Surrogate-model predictions

bulk 2H-WS2, one Fe atom in an interstitial position immediately neighbouring Zr substituting for W / ML-predicted HSE06 (remark: shallow levels aren't counted) / transition level above valence band (0/-1) 1.11 eV
quartz-type GeO2, Li_Ge-N_O pair / ML-HSE06 (remark: shallow levels aren't counted) / transition level above valence band (0/-1) 2.76 eV
HfO2 (space group Pca21), one Ta atom in place of a host Hf atom and Ti substituting for Hf side by side / surrogate HSE06 (remark: shallow levels aren't counted) / thermodynamic charge transition level (-3/-4) from the valence band 5.51 eV
4H-carborundum, complex formed by Si-site Sn and vanadium at an interstitial site / surrogate DFT-HSE06 (remark: shallow levels aren't counted) / transition level ε(1+/2+) measured from the VBM 1.42 eV
β-Si3N4, nearest-neighbour pair of Sn occupying one Si site and the C_i defect / surrogate HSE06 (remark: shallow levels aren't counted) / +2/+1 ionization level above the VBM 1.01 eV
diamond cubic Si, single Cl interstitial paired with the Fe interstitial at nearest-neighbour distance / estimated HSE06 (remark: shallow levels aren't counted) / thermodynamic +2/+1 level above the valence band 0.14 eV
β-Ga2O3 (space group C2/m), interstitial Co next to interstitial O / ML-HSE06 (remark: shallow levels aren't counted) / ε(+1/0) − E_V 2.39 eV
monoclinic ZrO2, Ge_Zr-Mn_Zr pair / ML-predicted HSE06 (remark: shallow levels aren't counted) / -1/-2 charge-state transition energy above the VBM 2.87 eV
wurtzite GaN, one Mo atom in place of a host Ga atom directly beside one Lu atom in place of a host Ga atom / estimated HSE06 (remark: shallow levels aren't counted) / transition level above valence band (+1/0) 2.51 eV
Hf0.5Zr0.5O2 in hafnia's polar orthorhombic form, with Hf and Zr in alternate (001) planes, Ge on Zr's site next to Sr on Hf's site / ML-predicted HSE06 (remark: shallow levels aren't counted) / position of the 0/-2 level above the VBM 1.45 eV
hexagonal La2O3, complex of Ni at an interstitial site and Ni at a site normally held by La at nearest-neighbour separation / ML-estimated HSE06 (remark: shallow levels aren't counted) / ε(+3/+2) referenced to the valence band edge 0.73 eV
alpha-quartz SiO2 (space group P3221), nearest-neighbor pair of P at an O site and B replacing a Si atom / estimated HSE06 (remark: shallow levels aren't counted) / +2/+1 level, VBM-referenced 1.61 eV